Machine-learning estimates, not calculations

crystal, symmetry, system, functional, remark, result
rhombohedral LaAlO3, -, nearest-neighbour configuration of Mo substituting for Al and As occupying one O site, ML-estimated HSE06, shallow levels aren't counted, position of the +1/0 level above the VBM 3.26 eV
cubic Y2O3, Ia-3, substitutional Al on the Y site with substitutional Fe on the Y site as its nearest neighbour, estimated HSE06, -, binding energy of the -3 complex 0.11 eV
sapphire (aluminum(III) oxide), -, complex formed by a C-on-O substitution and a vanadium interstitial, estimated HSE06 hybrid DFT, -, binding energy (positive if they attract) (C_O(+5) + vanadium_i(+3) → C_O–vanadium_i(+8)) -3.08 eV
ZB InP, -, complex of interstitial vanadium and a vacant P site, surrogate HSE06, -, binding energy (positive if they attract) (v_P(+1) + vanadium_i(+1) → v_P–vanadium_i(+2)) 1.23 eV
red copper oxide, Pn-3m, Ge dopant on a Cu site next to an interstitial vanadium atom, ML-DFT-HSE06, shallow levels aren't counted, transition level above valence band (+2/+1) 0.32 eV
zinc-blende GaP, -, substitutional Mg on the Ga sublattice paired with a Cr interstitial, ML-estimated HSE06, shallow levels aren't counted, thermodynamic charge transition level (0/-1) from the valence band 1.85 eV
rutile GeO2, -, Be substituting for Ge next to a Na interstitial, ML-HSE06, shallow levels aren't counted, location of ε(0/-1) above the valence band edge 0.88 eV
α-quartz SiO2, P3221, nearest-neighbour pair of As on the Si sublattice and Te occupying one O site, ML-HSE06, shallow levels aren't counted, transition level above valence band (+3/+2) 0.15 eV
SnO, P4/nmm, "Ta interstitial carrying total charge +5, tetragonal", ML-predicted r2SCAN, -, migration barrier 1.47 eV
ZnTe, -, "Ge interstitial with charge -2, zinc-blende", surrogate HSE06, -, activation energy for migration 0.89 eV
wurtzite ZnO, -, In on the Zn sublattice as a nearest neighbour of an interstitial O atom, ML-HSE06, shallow levels aren't counted, +1/0 level relative to the VBM 2.43 eV
GaN, -, "diffusing F interstitials, q = +1, wurtzite", estimated r2SCAN, -, migration barrier 1.87 eV
monoclinic HfO2, -, Ag_Hf-B_Hf pair, estimated HSE06, -, charge-neutral pair binding energy 1.41 eV
AlN, P63mc, "Si_int [-2], wurtzite", surrogate HSE06, -, migration enthalpy 1.51 eV
GaAs, -, substitutional magnesium impurity at the gallium site adjacent to an interstitial vanadium atom, ML-estimated DFT-HSE06, -, binding energy (energy released on pairing) for neutral pair from neutral constituents 1.69 eV
3C-SiC, F-43m, single As atom replacing Si next to O on the C sublattice, ML-estimated HSE06, -, reaction energy gain for As_Si(+1) + O_C(+2) → As_Si–O_C(+3) -1.66 eV
silicon, -, Ag occupying one Si site in the first coordination shell of Cd substituting for Si, estimated HSE06, -, stabilization energy of the pair in Ag_Si(+1) + Cd_Si(0) → Ag_Si–Cd_Si(+1) 1.66 eV
ZrO2, -, "interstitial Zn atom in the +2 charge state, monoclinic", ML-estimated HSE06, -, migration barrier 2.19 eV
zinc-blende ZnSe, -, "complex of a Re atom occupying a Zn site and an extra, interstitial N atom", estimated HSE06, -, charge-conserving binding energy for Re_Zn(+1) + N_i(-1) → Re_Zn–N_i(0) 1.15 eV
Cu, Fm-3m, "C migration by the vacancy mechanism, fcc, on Cu's site, paired with a vacancy of Cu", estimated r2SCAN, -, rate-limiting migration barrier 0.97 eV
β-Si3N4, -, one P atom in place of a host N atom paired with substitutional Hf on the Si site at nearest-neighbour distance, ML-estimated HSE06, -, binding energy (positive if they attract) (Hf_Si(0) + P_N(+2) → Hf_Si–P_N(+2)) 0.81 eV
bulk hexagonal BN, -, K on B's site next to interstitial H, ML-estimated HSE06, -, Fermi-level-dependent binding energy at mid-gap 5.09 eV
hexagonal La2O3, P-3m1, extra O atom between lattice sites and Mg substituting for La on neighbouring sites, ML-estimated HSE06, shallow levels aren't counted, "+1/-1 level, VBM-referenced 1.11 eV"
anatase TiO2, -, substitutional As on the O site and H at an interstitial site side by side, ML-estimated HSE06, -, binding energy for As_O(+5) + H_i(+1) → As_O–H_i(+6) -0.13 eV